formula	space group	theory	result
Zr9Mn3V3PN4	P2/m, #10	ML-r2SCAN	plasma frequency 1.87 eV
Sc4InSbC	Cmcm, #63	ML-r2SCAN	plasma frequency 1.01 eV
LaScC3	I2_13, #199	ML-r2SCAN	plasma frequency 1.56 eV
Y5AlPt5	Cmcm, #63	ML-r2SCAN	plasma frequency 2.91 eV
Al2Si	Imm2, #44	ML-r2SCAN	plasma frequency 9.43 eV
MgCo2Be8Si	P3m1, #156	ML-r2SCAN	plasma frequency 2.76 eV
Y3RhAl5	P-62m, #189	ML-r2SCAN	plasma frequency 3.13 eV
Nb6V4W3C2	Cmmm, #65	ML-r2SCAN	Drude plasma frequency calculated with r2SCAN 3.75 eV
CuFe	P2_12_12_1, #19	ML-r2SCAN	plasma frequency 4.77 eV
Nb7As3N2	P4/mmm, #123	ML-r2SCAN	plasma frequency 4.17 eV
Fe8Os8Al28Si3	P2, #3	ML-r2SCAN	plasma frequency 1.23 eV
Y4RuTe3	Cmmm, #65	ML-r²SCAN+rVV10	plasma frequency 2.26 eV
BaNi5P2	Immm, #71	ML-r2SCAN	Drude plasma frequency calculated with r2SCAN 3.11 eV
Pt3Bi4Se2	P31m, #157	ML-r²SCAN+rVV10	plasma frequency 4.11 eV
Ba2Sr2Ca2GaSi5	P4_2/nnm, #134	ML-r2SCAN	plasma frequency 1.69 eV
HoAgGa2	P2/c	ML-r2SCAN	plasma frequency 3.36 eV
MnVGaCo3Mo4	C2/m	ML-r2SCAN	plasma frequency 2.43 eV
Ta3Si3Ag4Rh2	Immm	ML-r2SCAN	plasma frequency 2.94 eV
Sr2Au4Zn3In	P-4m2, #115	ML-r2SCAN	plasma frequency 4.84 eV
CrPt6In	P4/mmm, #123	ML-r2SCAN	plasma frequency 4.22 eV
Yb2Cr2C3	C2/m, #12	ML-r2SCAN	plasma frequency 1.74 eV
Mn3CuNi12	P4/mmm, #123	ML-r2SCAN	plasma frequency 5.38 eV
Y8B3O	R-3m, #166	ML-r²SCAN+rVV10	plasma frequency 2.03 eV
Er2Cu15Ni18Sb3Pt2	Cmmm, #65	ML-r2SCAN	plasma frequency 3.09 eV